# ML estimates for real and hypothetical materials

* LaCr2Cu2Ru3O14 (Cc): ML-HSE06 optical dielectric constant 10
* monoclinic AlYGeO<sub>5</sub> (Cm): ML-PBE0 optical dielectric constant 3.4
* Cs3ReO5 (P3121): ML-r2SCAN0 optical dielectric constant 2.8
* orthorhombic VOI (Pmmn): ML-HSE06, on the structure from r2SCAN+rVV10 optical dielectric constant ε<sub>∞</sub> calculated with HSE06 5.1